MoC on amorphous HfSiO4 | ML-r2SCAN (remark: a learned potential made the glass; this method failed a lab check) | EWF 4.3 eV
Sn3Zn/amorphous Al2O3 stack | ML-r2SCAN (remark: a learned potential made the glass; this method failed a lab check) | EWF 4.2 eV
V3Pd/amorphous SiO2 stack | ML-r2SCAN (remark: a learned potential made the glass; this method failed a lab check) | EWF 4.2 eV
SbNb/amorphous HfO2 stack | ML-r2SCAN (remark: a learned potential made the glass; this method failed a lab check) | EWF 4.5 eV
largely disordered BaMo/amorphous Al2O3 stack | ML-r2SCAN (remark: a learned potential made the glass; this method failed a lab check) | EWF 3.1 eV
crystalline Ir3TiN4/amorphous HfO2 stack | ML-r2SCAN (remark: a learned potential made the glass; this method failed a lab check) | EWF 4.5 eV
N3Zr/amorphous HfO2 stack | ML-r2SCAN (remark: a learned potential made the glass; this method failed a lab check) | EWF 3.9 eV
crystalline Rh3Ti/amorphous Al2O3 stack, with 2 interfacial O atoms per nm² | ML-r2SCAN (remark: a learned potential made the glass; this method failed a lab check) | EWF 4.8 eV
Mo3Tl/amorphous ZrO2 stack, with 4.5 interfacial O atoms per nm² | ML-r2SCAN (remark: a learned potential made the glass; this method failed a lab check) | EWF 4.4 eV
largely disordered BaRu/amorphous Al2O3 stack, with 4.5 interfacial O atoms per nm² | ML-r2SCAN (remark: a learned potential made the glass; this method failed a lab check) | EWF 3.0 eV
crystalline Ag3ZrC4/amorphous Al2O3 stack | ML-r2SCAN (remark: a learned potential made the glass; this method failed a lab check) | EWF 4.0 eV
LaRe on amorphous HfO2 | ML-r2SCAN (remark: a learned potential made the glass; this method failed a lab check) | EWF 3.3 eV
Ta3Mn on amorphous Al2O3 | ML-r2SCAN (remark: a learned potential made the glass; this method failed a lab check) | EWF 3.9 eV
crystalline HfC/amorphous HfSiO4 stack | ML-r2SCAN (remark: a learned potential made the glass; this method failed a lab check) | EWF 4.7 eV
Al3Pd on amorphous SiO2 | ML-r2SCAN (remark: a learned potential made the glass; this method failed a lab check) | EWF 4.0 eV
Ga3Zr/amorphous Al2O3 stack, with 2 interfacial O atoms per nm² | ML-r2SCAN (remark: a learned potential made the glass; this method failed a lab check) | EWF 4.3 eV